compound  space group  system  functional  remark  result
Ni8Ag8As9P3N4O36  P-1  300 K  ML-r2SCAN  -  κL (isotopically pure) 1.17 W/m·K
Al0.75Ga0.25As0.6875Sb0.3125–In0.3125Al0.6875As0.375P0.625 heterointerface grown on GaSb(001)  -  -  ML-HSE06 with spin–orbit coupling  this method failed a lab check  barrier height for holes going from Al0.75Ga0.25As0.6875Sb0.3125 to In0.3125Al0.6875As0.375P0.625 0.34 eV
C16H11N2OP  P-1  -  ML-r2SCAN+rVV10  -  electron band mass 6.6 mₑ
RbCa3Be3(BO3)3F4  R3m  (11-20) surface  ML-r2SCAN  -  specific surface energy 0.97 J m⁻²
RbMnF4·H2O  C2/c  (10-1) face, from the bulk band edges  ML-HSE06  -  ionization potential 7.39 eV
Co3Ni5Rh3  I4/mmm  (107) surface  ML-r2SCAN  -  specific surface energy 2.21 J m⁻²
monolayer GaTe on a Rh(110) electrode  -  -  ML-r2SCAN+rVV10 with HSE06 band edges  this method failed a lab check  n-SBH 0.86 eV
ordered Mg0.5Zn0.5S  Pna2_1  -  ML-r2SCAN+rVV10  -  total (electronic + ionic) dielectric constant 7.2
Tl2HgSiTe4  I-42m  (110) face, from the bulk band edges  ML-HSE06  -  ionization potential 4.45 eV
MnFeS2  I-42d  -  ML-HSE06  -  ΔEf -0.89 eV per atom
42.9B2O3-45.7ZnO-11.4TiO2 glass (mol%)  -  -  ML-r2SCAN  a learned potential made the glass  static dielectric constant 7.6
Ni9Mg2Sb  P4/mmm  -  ML-r2SCAN  -  plasma frequency 3.17 eV
body-centered cubic molybdenum  -  Zn at infinite dilution  ML-r2SCAN  -  enthalpy of dissolution of the solute from its elemental form 0.47 eV
β-Al1.25In0.5Ga0.25O3–β-Al1.25In0.25Ga0.5O3 heterointerface grown on β-Al1.5Ga0.5O3(010)  -  -  an ML model of a dielectric-dependent hybrid with spin–orbit coupling  this method failed a lab check  barrier height for electrons going from β-Al1.25In0.5Ga0.25O3 to β-Al1.25In0.25Ga0.5O3 0.44 eV
Cs4Mn3BiSb3  Pmc21  -  ML-r2SCAN+rVV10 and PBEsol+U  -  total (electronic + ionic) dielectric constant 11.9
BaMgGe  Pnma  V_{Ge} center  ML-r2SCAN with HSE06 band edges  further charges may be stable  (1+/0) CTL above the VBM 0.25 eV